compound; symmetry; system; functional; remark; result
R-3m Bi(0001) on R-3m GeSb2Te4(0001); -; -; ML-r2SCAN+rVV10 with HSE06 band edges; this method failed a lab check; n-type Schottky barrier height -0.17 eV
CaSc5Te6; R3m; -; ML-r2SCAN+rVV10; -; compression modulus 62 GPa
GaNiGePd; P4/mmm; (100) face; an ML model of the study of adsorption in HSE06+D4 (starting from r2SCAN's structures); -; N* adsorption energy ΔE_ads (hybrid DFT, HSE06+D4) 0.91 eV
TbHg(100) grown on 6H SiC(10-10); -; -; ML-r2SCAN+rVV10; this method failed a lab check; ideal work of separation 4.05 J/m2
Sr4Pr2Ti2Zn2Rh2O19; P-1; -; ML-r2SCAN, averaged at 300 K; -; mean hole effective mass m_h* 4.4 m₀
MgMnAs4O12; P1; -; ML-HSE06; -; estimated band gap E_g 3.14 eV
AlSb0.5As0.5–AlAs heterointerface grown on GaAs(001); -; -; ML-HSE06+SOC; this method failed a lab check; E_c(AlAs) - E_c(AlAs0.5Sb0.5) 0.05 eV
amorphous germanium magnesium oxynitride (Mg/(Ge+Mg) = 0.16, N/(N+O) = 0.12); -; -; ML-HSE06; a learned potential made the glass; estimated bandgap with tail states 3.84 eV
V2Ir5Pd; Amm2; -; ML-r2SCAN; -; estimated band gap E_g 0.00 eV
Ca2Ge(001) grown on tetragonal PbTiO3(100); -; -; ML-r2SCAN+rVV10; this method failed a lab check; ideal work of separation 1.76 J/m2
Ba2NF(0001) deposited on GaP(110); -; -; ML-r2SCAN+rVV10 with HSE06 band edges; -; E_v(Ba2NF) - E_v(GaP) 0.67 eV
amorphous Si75Sc15La10 oxynitride with 36% N; -; -; ML-r2SCAN with HSE06's shift; "a learned potential made the glass; this method failed a lab check"; estimated Tauc gap 4.82 eV